Estimated by a model fitted to DFT

We ran ML-predicted r2SCAN+rVV10 on a Zr5Ge3 (10-10)/Co2MnAl (110) junction and found that its interface separation energy is 3.74 J/m^2.